Estimates for ideal, clean interfaces

| Compound | Method | Remark | W_sep [J/m²] |
|---|---|---|---|
| Pnma IrSi(010) deposited on P6₄22 TaSi₂(0001) | ML-r²SCAN+rVV10 | - | 3.79 |
| Fm3̄m Rh₂P(111) deposited on P6/mmm YSi₂(101̄0) | ML-r²SCAN+rVV10 | - | 2.71 |
| R3̄ La₄Ti₃O₁₂(0001) deposited on Fm3̄m K₂Te(111) | ML-r²SCAN+rVV10 | - | 0.96 |
| P6₃/mmc Re(101̄1) deposited on P6/mmm CoSn(101̄0) | ML-r²SCAN+rVV10 | - | 4.39 |
| I4̄2d CuGaSe₂(110) deposited on F4̄3m CdTe(110) | ML-r²SCAN+rVV10 | - | 0.24 |
| P6₃/mmc Be(101̄0) deposited on Fm3̄m Cu(110) | ML-r²SCAN+rVV10 | - | 3.32 |
| I4/mmm Hf3Te2(001) on Pm-3m NdCd(100) | ML-r²SCAN+rVV10 | - | 1.79 |
| Fm3̄m TaN(100) deposited on R3̄m RbLaS₂(0001) | ML-r²SCAN+rVV10 | this method failed a lab check: work of separation | 0.25 |